# Machine-learning estimates

According to ML-r2SCAN+rVV10 with HSE06 band edges, orthorhombic RuGa2(001) on a rhombohedral Ga2O3(0001) substrate has a valence band lineup (RuGa2 measured from Ga2O3) of 3.64 eV.

At the ML-r²SCAN level, a neutral Cu-site vacancy (V_Cu) in TiGa2CoCu4Hg2 (space group I4/mmm) (copper-rich environment) shows a defect formation energy of 0.27 eV.

At the ML-r2SCAN with HSE06 band edges level, a P-site vacancy (V_P) in Ca3Ge8P14 (space group P2_1/c) (at the defect's most favorable μ limit) (remark: further charges may be stable) shows a formation energy for EF in the middle of the band gap of 1.30 eV.

According to ML-r2SCAN with HSE06 band edges, Cl at the S position (Cl_S) in Zn3TeS2 (space group Cc) (at the defect's most favorable μ limit) (remark: further charges may be stable) has a formation energy for EF in the middle of the band gap of 0.39 eV.

At the ML-RPBE level, the (031) surface plane of Ba5Zr2Zn15Pt3 (space group Imma) shows an adsorption energy of CO calculated with the RPBE functional of -1.32 eV.

At the ML-r2SCAN+U level, Mg12CuNi5O18 (space group I4/m) shows a shear elastic modulus of 119 GPa.

At the ML-r2SCAN+rVV10 with HSE06 band edges level, orthorhombic LaInO3(001) on a monoclinic InTaO4(010) substrate shows a valence band lineup (LaInO3 measured from InTaO4) of 0.80 eV.

According to ML-r²SCAN, Ca3In2(SeO3)6 (space group R-3c) has a hole effective mass of 16.3 m_e.

At the ML-GGA-PBEsol level, BaCr3Ga2Pd6 (space group Cmcm) shows a ΔEf of -0.22 eV per atom.

According to ML-r2SCAN+rVV10, WC-type MoP(10-11) on top of orthorhombic YCuS2(101) (remark: this method failed a lab check) has a work of separation W_sep of 1.46 J m-2.

At the ML-r²SCAN level, Sr3Zr2Cd2Ni11Bi3 (space group Pm-3m) shows an electron-phonon resistivity at 300 K of 52 μΩ-cm.

At the ML-r2SCAN+rVV10 with HSE06 band edges level, cubic CoAl(100) deposited on tetragonal AlInAs2(001) [zincblende (100)] (remark: this method failed a lab check) shows an n-type Schottky barrier of 0.61 eV.

At the ML-r2SCAN+rVV10 level, amorphous In–Zn–Zr–O (31.3 at.% In, 7.8 at.% Zn, 2.1 at.% Zr and 58.8 at.% O) (remark: a learned potential made the glass) shows an energy of formation from the elements of -1.85 eV per atom.

According to ML-r²SCAN, PbCu4Au3O12 (space group P2) has an estimated band gap of 0.00 eV.

At the ML-HSE level, Co on Sn's site in SnTe (space group Pnma) (remark: further charges may be stable) shows a (0/-) defect level above the top of the valence band of 0.36 eV.

According to ML-HSE, Ra3Y2OsO9 (space group P-3m1) has an estimated band gap of 0.77 eV.